Neural-network predictions (not simulated directly).

ML-r²SCAN+rVV10 run on monolayer WS2 on Rh(100) finished: ideal work of separation (unrelaxed) = 1.66 J/m2
ML-r²SCAN+rVV10 run on 1L h-BN/titanium disulfide interface finished: ideal work of separation (unrelaxed) = 0.27 J/m2
ML-r²SCAN+rVV10 run on 1L phosphorene/indium(101) interface finished: ideal work of separation (unrelaxed) = 0.51 J/m2
ML-r²SCAN+rVV10 run on 1L α-In2Se3 (tetrahedral indium down)/platinum ditelluride interface finished: ideal work of separation (unrelaxed) = 0.29 J/m2
ML-r²SCAN+rVV10 run on 1L α-In2Se3 (tetrahedral indium down)/cadmium(0001) interface finished: ideal work of separation (unrelaxed) = 0.36 J/m2
ML-r²SCAN+rVV10 run on 1L tin diselenide/PtTe interface finished: ideal work of separation (unrelaxed) = 0.31 J/m2
ML-r²SCAN+rVV10 run on monolayer WSe2 on RuAl(110) finished: ideal work of separation (unrelaxed) = 1.15 J/m2
ML-r²SCAN+rVV10 run on 1L bismuth telluride/ruthenium aluminide (110) interface finished: ideal work of separation (unrelaxed) = 2.33 J/m2
ML-r²SCAN+rVV10 run on 1L germanium selenide/palladium(110) interface finished: ideal work of separation (unrelaxed) = 3.49 J/m2
ML-r²SCAN+rVV10 run on 1L hafnium disulfide/cobalt(0001) interface finished: ideal work of separation (unrelaxed) = 1.17 J/m2
ML-r²SCAN+rVV10 run on 1L hafnium disulfide/tin(100) interface finished: ideal work of separation (unrelaxed) = 0.40 J/m2
ML-r²SCAN+rVV10 run on 1L zirconium disulfide/zirconium silicon telluride interface finished: ideal work of separation (unrelaxed) = 0.26 J/m2